CuGaSe2 in I-42d, tetragonal, H_i, at the allowed chemical potentials that minimize its formation energy
functional: ML-r2SCAN with HSE06 band edges
remark: further charges may be stable
midgap formation energy: 1.93 eV

BiPt3SnTi(010) surface in Amm2, orthorhombic
functional: an ML model of the study of adsorption in HSE06 (starting from r2SCAN's structures)
hybrid-DFT (HSE06) adsorption energy for *Cl: -0.88 eV

amorphous Al34Zr33Hf33 oxide
functional: ML-r2SCAN+rVV10
remark: a learned potential made the glass
formation energy relative to the pure elements: -3.55 eV/atom

HgxCd1−xS (x = 0.625)/CdSe1−xTex (x = 0.4375) heterostructure on CdTe(001)
functional: ML-HSE06 with spin–orbit coupling
remark: this method failed a lab check
conduction band offset (second layer relative to the first layer): 0.82 eV

LaO16TaZr6 in P1, triclinic
functional: ML-DFT-HSE06
estimated bandgap: 5.23 eV

In0.9375Ga0.0625As0.9375Sb0.0625/AlAs0.5Sb0.5 on GaSb(001)
functional: ML-HSE06 with spin–orbit coupling
remark: this method failed a lab check
conduction band offset (second layer relative to the first layer): 1.08 eV

Al2O7Ti2 in C2/m, monoclinic, neutral V_O, under oxygen-rich conditions
functional: ML-DFT-HSE06
formation energy: 5.55 eV

amorphous La0.7B0.3O1.29N0.14 on monolayer MoS2
functional: ML-r2SCAN with hybrid band edges
remark: a learned potential made the glass; this method failed a lab check
conduction band discontinuity (insulator relative to the semiconductor): 3.51 eV